Task: estimate the ML-B3LYP result for triclinic Cu1 Mn7 O24 Zr8 (space group P1).
Answer: predicted band gap 2.29 eV

Q: What does ML-r2SCAN+rVV10 give for orthorhombic Au1 Bi3 Ge1 Y1 (space group Cmcm)?
A: The predicted band gap is 0.00 eV.